At the ML-r2SCAN+rVV10 and r2SCAN level, triclinic C10H16Li4N2O10 (P-1) shows a highest polar LO phonon frequency of 3486 cm^-1. At the ML-r2SCAN level, orthorhombic IrS2 (Pnma) shows a highest polar LO phonon frequency of 446 cm^-1. According to ML-r2SCAN, hexagonal LaCeH2Se2 (P-6m2) has a highest polar LO phonon frequency of 1096 cm^-1. At the ML-r2SCAN and r2SCAN+rVV10 level, cubic Sr8SnSb4 (Fd-3m) shows a highest polar LO phonon frequency of 156 cm^-1.